Machine-learning estimates, not calculations

ML-predicted r2SCAN+rVV10 gives Ce(111) on SiC(10−10) (4H structure) (remark: this method failed its lab check) a work of separation (WoS) of 3.58 J/m2. ML-predicted r2SCAN+rVV10 predicts that P4/nmm PaAs2(001)/Pm-3m NdCd(111) has a work of interfacial separation of 1.84 J/m2.